Surrogate-model predictions

surrogate HSE06 predicts that the 1NN complex of the In-on-Hf substitution with C occupying one Hf site in monoclinic HfO2 has a pair binding energy for a Fermi level at mid-gap of 0.39 eV.
surrogate r2SCAN predicts that substitutional Sc on the Si sublattice diffusing with a Si vacancy carrying total charge +3 in 3C-SiC has a hopping barrier for long-range diffusion of 5.26 eV.